# Output of a DFT surrogate for known or invented materials (not calculations)

crystal; space group; method; static refractive index n(0)
C6Ag5PO2S3; P21/c, monoclinic; ML-r2SCAN+rVV10 shifted to the HSE06 gap; 2.36
Tl4Ge5O12; C2/c; ML-r2SCAN shifted to the HSE06 gap; 1.94
Ge2HfTe3; C2/m, monoclinic; ML-r2SCAN+rVV10 shifted to the HSE06 gap; 4.71
Ca6Te3Se2O; C2/m, monoclinic; ML-r2SCAN+rVV10 shifted to the HSE06 gap; 2.35
Ba7C(BO3)6; R-3; ML-r2SCAN shifted to the HSE06 gap; 1.72
RaY2Se4 (radium yttrium selenide); Imm2, orthorhombic; ML-r2SCAN+rVV10 shifted to the HSE06 gap; 2.46
CdSe2 (cadmium selenide); I4122, tetragonal; ML-r2SCAN+rVV10 shifted to the HSE06 gap; 2.89
digallium pentatelluride; P4/nnc, tetragonal; ML-r2SCAN+rVV10 shifted to the HSE06 gap; 3.74